Machine-learning estimates, not calculations

hexagonal BN, Mg on B's site next to interstitial Cu by ML-predicted HSE06 -> binding energy (positive if they attract) (between neutral defects) 4.8 eV